Estimates, from a fitted model

Columns: ML-estimated average atomic volume [Å³ per atom]; ML-estimated highest phonon frequency [cm⁻¹]
K2As2SeO4F6 | 15.74, 897
CsNaZnF6 (cesium sodium zinc fluoride) (Fd-3m) | 15.87, 524
Ba2Zn2BrF7 | 16.44, 494
TaMnS3 (tantalum manganese sulfide) | 18.24, 383
LaBiTe2Br2 | 33.8, 170
Tb4PbOs | 26.6, 188
RbTiCl3 (rubidium titanium chloride) (P63/mmc) | 26.2, 338
Cu2ErTaO6 | 11.80, 815
Mn4Te6Cl6O13 | 18.16, 672
LiZnF3 (lithium zinc fluoride) | 10.26, 546
CsGaSiSe4 | 30.8, 467
Ce2TeI2 | 36.6, 167
MnRe2S4H8N4 | 13.95, 2347
Ba3Ca3AgF20 (barium calcium silver fluoride) | 14.78, 578
Y3CuSnSe7 (yttrium copper tin selenide) | 24.1, 261
CsKRuF6 | 17.64, 614
TaAl14Co2Te2Br30 | 30.1, 467
intermetallic CrNiRh | 12.54, 254
BaEuS3 (barium europium sulfide) | 26.2, 331
Ag2HfO3 (silver hafnium oxide) (P21/c) | 13.97, 660
RhCoAsC8O8 | 17.53, 2040
Pnma CaCuPHO5 | 10.79, 2345
ZrNi2B0.04Si1.96 | 13.57, 514
intermetallic Ho2Rh21Al6 | 14.66, 320
CuMoF6 | 13.49, 622
YbCuSnF | 18.08, 281
FeMoO3 (iron molybdenum oxide) | 10.82, 716
K3YC3O12 | 14.90, 1439
intermetallic LaGaSn | 26.2, 211
SrSbClO2 | 19.06, 634
ZnAs2Au2 | 19.45, 231
CuGaNi1.67Se0.33 | 12.75, 285